Surrogate-model predictions

- 4H-SiC, complex formed by a fluorine interstitial and chlorine substituting for silicon: ML-HSE06 binding energy of the complex for (Cl_Si–F_i)⁻² formed from Cl_Si⁻¹ + F_i⁻¹ (energy released on pairing) 0.76 eV
- AlAs, complex formed by zirconium substituting for aluminum and molybdenum substituting for aluminum: ML-HSE06 binding energy of the complex for (Mo_Al–Zr_Al)⁰ formed from Mo_Al⁰ + Zr_Al⁰ (energy released on pairing) 0.65 eV
- α-quartz GeO2 (space group P3121), Sb_i diffusion, 1+ charge state: ML-estimated r2SCAN migration barrier 0.85 eV
- zinc-blende InP (space group F-43m), C on In's site next to Ta on In's site: estimated HSE06 (remark: shallow levels aren't counted) (+3/+2) triple donor level above the valence band 0.69 eV